Estimated by a model fitted to DFT

{"formula": "P6/mmm TiB2(10-12)/P63/mmc Ti3SiC2(10-12)", "xc": "surrogate r2SCAN+rVV10", "work of separation W_sep [J/m^2]": 4.5}
{"formula": "I4/mmm In(001)/F-43m YNiSb(110)", "xc": "surrogate r2SCAN+rVV10", "remark": "this method failed a lab check: work of separation", "work of separation W_sep [J/m^2]": 1.5}